These calculated values have been blurred a little, so none is exact

Crystal, Symmetry, Case, Theory, Remark, Result
monoclinic hafnium dioxide, -, W_Hf-La_Hf pair, approximate HSE06, -, binding energy (positive if they attract) (La_Hf(-1) + W_Hf(-1) → La_Hf–W_Hf(-2)) -0.17 eV
alpha-Al2O3, R-3c, C on O's site next to Ge on Al's site, approximate HSE06, C_O–Ge_Al(+4) may not be converged; the host may rearrange around C_O–Ge_Al(+4), binding energy (positive if they attract) (C_O(+3) + Ge_Al(+1) → C_O–Ge_Al(+4)) -0.8 eV
diamond cubic Si, Fd-3m, P on Si's site next to interstitial Si, approximate HSE06, P_Si–Si_i(-1) has rearranged away from the named sites, binding energy (positive if they attract) (P_Si(+1) + Si_i(-1) + e⁻ → P_Si–Si_i(-1)) 1.55 eV
4H-silicon carbide, P6₃mc, Hᵢ-Si_C pair, approximate HSE06, -, binding energy (positive if they attract) (Si_C(0) + H_i(-1) → Si_C–H_i(-1)) 0.36 eV